Neural-network predictions for possibly hypothetical materials.

| Crystal | Symmetry | Case | Functional | Remark | Defect formation enthalpy with the Fermi energy at midgap [eV] |
|---|---|---|---|---|---|
| BeO | P4_2/mnm, No. 136 | Li incorporated on the Be sublattice, in the growth regime where the defect forms most readily | ML-r²SCAN with HSE06 band edges | further charges may be stable | -0.99 |